Surrogate-model predictions

{"formula": "InGaZnO4", "sg": "P2/m", "case": "Ca-on-In substitution and Be at a site normally held by Ga side by side, an ordered alloy", "xc": "surrogate HSE06", "binding energy of the complex formed via Be_Ga(0) + Ca_In(0) → Be_Ga–Ca_In(0) [eV]": 0.57}
{"formula": "wurtzite ZnO", "case": "Ag on Zn's site next to Sr on Zn's site", "xc": "ML-HSE06", "fixed-charge binding energy for Ag_Zn(0) + Sr_Zn(0) → Ag_Zn–Sr_Zn(0) [eV]": 0.1}
{"formula": "zircon-type HfSiO4", "case": "Cd substituting for Hf adjacent to a single Ge atom replacing Si", "xc": "ML-estimated HSE06", "remark": "shallow levels aren't counted", "distance of the +1/0 level below the conduction band [eV]": 6.95}
{"formula": "wurtzite GaN", "case": "single H interstitial directly beside the Na_i defect", "xc": "ML-predicted HSE06", "binding energy with pair and constituents neutral [eV]": 1.66}
{"formula": "monoclinic HfO2", "case": "Re_Hf-Cu_i pair", "xc": "ML-HSE06", "remark": "shallow levels aren't counted", "transition level above valence band (+4/+3) [eV]": 1.87}
{"formula": "ZrO2", "sg": "P42/nmc", "case": "migration of interstitial scandium, tetragonal, charge +3", "xc": "estimated r2SCAN", "migration barrier [eV]": 1.94}
{"formula": "diamond cubic Si", "sg": "Fd-3m", "case": "Ag on Si's site next to interstitial Ni", "xc": "ML-estimated HSE06", "energy released by the reaction Ag_Si(0) + Ni_i(0) → Ag_Si–Ni_i(0) [eV]": 0.8}
{"formula": "Al2O3", "sg": "C2/m", "case": "0 state of interstitial C, θ-phase", "xc": "ML-estimated r2SCAN", "long-range migration barrier [eV]": 1.52}
{"formula": "Si3N4", "sg": "P63/m", "case": "As interstitial with charge +3, β-phase", "xc": "ML-predicted HSE06", "migration enthalpy [eV]": 0.3}
{"formula": "CaF2", "sg": "Fm-3m", "case": "Na_Ca-Ta_Ca complex", "xc": "ML-predicted HSE06", "remark": "shallow levels aren't counted", "transition level above valence band (+1/0) [eV]": 5.42}
{"formula": "zinc-blende GaAs", "case": "Cu replacing a Ga atom next to a F interstitial", "xc": "ML-predicted HSE06", "energy released by the reaction Cu_Ga(0) + F_i(-1) → Cu_Ga–F_i(-1) [eV]": 0.53}
{"formula": "Hf0.5Zr0.5O2 in hafnia's polar orthorhombic form, with Hf and Zr in alternate (001) planes", "case": "substitutional O on the Zr site as a nearest neighbour of Re substituting for Zr", "xc": "surrogate HSE06", "remark": "shallow levels aren't counted", "+1/0 level, VBM-referenced [eV]": 2.91}
{"formula": "zinc-blende GaP", "case": "substitutional N on the P sublattice beside In at a Ga site", "xc": "estimated HSE06", "energy gain upon In_Ga(0) + N_P(0) → In_Ga–N_P(0) [eV]": 0.25}
{"formula": "zinc-blende ZnSe", "case": "Li_Zn substitutional defect adjacent to Fe at a site normally held by Zn", "xc": "ML-estimated HSE06", "binding energy associated with Fe_Zn(+1) + Li_Zn(-1) → Fe_Zn–Li_Zn(0) [eV]": 0.42}
{"formula": "diamond-cubic Ge", "case": "nearest-neighbour configuration of S at a site normally held by Ge and one Li atom in an interstitial position", "xc": "surrogate HSE06", "fixed-charge binding energy (q = +1) [eV]": 0.61}
{"formula": "rutile TiO2", "case": "nearest-neighbour pair of substitutional Y on the Ti site and a single Be atom replacing Ti", "xc": "ML-HSE06", "binding energy (positive if they attract) (Be_Ti(+1) + Y_Ti(-1) → Be_Ti–Y_Ti(0)) [eV]": 0.88}
{"formula": "wurtzite AlN", "case": "B at a site normally held by Al next to La on the Al sublattice", "xc": "ML-predicted HSE06", "remark": "shallow levels aren't counted", "thermodynamic +2/+1 level above the valence band [eV]": 0.03}
{"formula": "orthorhombic Si2N2O", "case": "+3 state of interstitial Re", "xc": "ML-r2SCAN", "migration barrier [eV]": 1.04}
{"formula": "bixbyite Y2O3", "case": "Zn_Y-V_O complex", "xc": "estimated HSE06", "pair binding energy for a Fermi level at the conduction band's bottom [eV]": 0.72}
{"formula": "rock-salt MgO", "case": "In in place of one Mg atom paired with a H atom at an interstitial site", "xc": "ML-HSE06", "complex binding energy for total charge 0 [eV]": 0.84}
{"formula": "In2O3", "case": "Mo(i) with charge +6, bixbyite", "xc": "ML-HSE06", "long-range migration barrier [eV]": 1.67}
{"formula": "α-quartz GeO2", "case": "I_O-Cr_i complex", "xc": "ML-HSE06", "reaction energy gain for I_O(0) + Cr_i(0) → I_O–Cr_i(0) [eV]": 1}
{"formula": "cuprite Cu2O", "case": "nearest-neighbour configuration of interstitial Cl and substitutional Mo on the Cu site", "xc": "surrogate HSE06", "remark": "shallow levels aren't counted", "+1/0 level, VBM-referenced [eV]": 0.32}
{"formula": "low quartz (SiO2)", "case": "interstitial K next to interstitial Li", "xc": "ML-HSE06", "remark": "shallow levels aren't counted", "transition level above valence band (+2/0) [eV]": 5.03}